Estimates for ideal, clean interfaces

formula, theory, remark, work of separation [J m-2]
P42/mnm Ti2N(110) on Immm Sr2PdO3(001), estimated r²SCAN+rVV10, this method failed a lab check: work of separation, 2.67
LaRh₂(110) (Fd-3m)/Pt₃Si(10-1) (C2/m) interface, estimated r²SCAN+rVV10, -, 4.09
Pm-3m CoAl(100) on P-43m Cu3NbSe4(100), estimated r²SCAN+rVV10, this method failed a lab check: work of separation, 2.63
Im-3m Ta(111) on Im-3m Fe(100), estimated r²SCAN+rVV10, -, 4.61
PrB₆(111) (Pm-3m)/Cu₃Al(001) (Pmmn) interface, estimated r²SCAN+rVV10, -, 2.03
Fd-3m LaRu2(110) on Pm-3m NdCd(110), estimated r²SCAN+rVV10, -, 3.15
Ir(001) on BaO-ended BaSnO3(001) (cubic perovskite structure), estimated r²SCAN+rVV10, this method failed a lab check: a work of adhesion's change between two substrates, 1.02
RuO₂(110) (P4₂/mnm)/Ca₄Al₆O₁₃(100) (I-43m) interface, estimated r²SCAN+rVV10, this method failed a lab check: work of separation, 1.03
Ir(110) (Fm-3m)/Mo₃B₂(100) (P4/mbm) interface, estimated r²SCAN+rVV10, -, 5.63
Ti₂InN(0001) (P6₃/mmc)/ZnAs(001) (Pbca) interface, estimated r²SCAN+rVV10, this method failed a lab check: work of separation, 3.03
YB₆(110) (Pm-3m)/HfO₂(110) (Fm-3m) interface, estimated r²SCAN+rVV10, this method failed a lab check: work of separation, 1.56
TiSe(10-10) (P6₃/mmc)/CdZnTe₂(100) (P-4m2) [zincblende (110)] interface, estimated r²SCAN+rVV10, this method failed a lab check: work of separation, 0.36
FeAl₃Si₂(001) (Pbcn)/CsF(100) (Fm-3m) interface, estimated r²SCAN+rVV10, this method failed a lab check: work of separation, 0.96
LaSb(100) (Fm-3m)/NbGa₃(101) (I4/mmm) interface, estimated r²SCAN+rVV10, -, 1.7
SrUO₄(01-12) (R-3m)/SrTiN₂(001) (P4/nmm) interface, estimated r²SCAN+rVV10, -, 0.95
V₃S(100) (I-42m)/ZnTe(110) (F-43m) interface, estimated r²SCAN+rVV10, this method failed a lab check: work of separation, 1.51
PdTe₂(0001) (P-3m1)/InSiTe₃(0001) (P-31m) interface, estimated r²SCAN+rVV10, this method failed a lab check: work of separation, 0.45
NdZn(110) (Pm-3m)/Au(100) (Fm-3m) interface, estimated r²SCAN+rVV10, -, 2.95
Mo₅Si₃(100) (I4/mcm)/Ni₃Ge(100) (Pm-3m) interface, estimated r²SCAN+rVV10, -, 5.45
CuAu₃(110) (Pm-3m)/Nb₃Se₄(10-10) (P6₃/m) interface, estimated r²SCAN+rVV10, -, 1.53
Pd₃P₂S₈(0001) (P-3m1)/Ba₂NF(01-12) (R-3m) interface, estimated r²SCAN+rVV10, -, 1.16
SrGa₄(112) (I4/mmm)/Ti(0001) (P6₃/mmc) interface, estimated r²SCAN+rVV10, -, 2.78
ZrC(100) (Fm-3m)/ScTaO₄(110) (P2/c) interface, estimated r²SCAN+rVV10, this method failed a lab check: work of separation, 1.37
Ce(001)–Co-terminated CoSi(111) (FeSi structure) interface, estimated r²SCAN+rVV10, "this method has passed no lab check, and failed one on pairs that react", 3.54